Calculated results with some random noise added

h-BN (space group P63/mmc), nearest-neighbor pair of a Si atom occupying a B site and C in place of one B atom
functional: approximate HSE06
pair binding energy at total charge +2: -0.96 eV

SiGe, ordered as zinc blende (the real alloy is random), B_Ge-H_i pair
functional: approximate HSE06
binding energy of the neutral pair: 1.26 eV

α-Al2O3 (space group R-3c), complex of one Ga atom in place of a host Al atom and an extra Cu atom between lattice sites at nearest-neighbour separation
functional: approximate HSE06
binding energy of the neutral pair: 1.19 eV

cubic diamond (C), complex of Be replacing a C atom and Mg at a C site
functional: approximate HSE06
defect-pair binding energy for Be_C(-1) + Mg_C(+1) → Be_C–Mg_C(0): 7.03 eV

Cu2O (space group Pn-3m), Cl atom occupying an O site paired with a H interstitial
functional: approximate HSE06
association energy for Cl_O(+1) + H_i(0) → Cl_O–H_i(+1): 0.85 eV

β-Si3N4, B_Si-Hf_Si pair
functional: approximate HSE06
binding energy (positive if they attract) (B_Si(-1) + Hf_Si(0) → B_Si–Hf_Si(-1)): 0.37 eV

wurtzite GaN, complex of calcium at a gallium site and an indium atom occupying a gallium site
functional: approximate HSE06
binding energy associated with Ca_Ga(+1) + In_Ga(0) → Ca_Ga–In_Ga(+1): -0.19 eV

low quartz (SiO2), C on O's site next to Zr on Si's site
functional: approximate HSE06
remark: the host may rearrange around C_O–Zr_Si(+1)
stabilization energy of the pair in C_O(+1) + Zr_Si(0) → C_O–Zr_Si(+1): 0.85 eV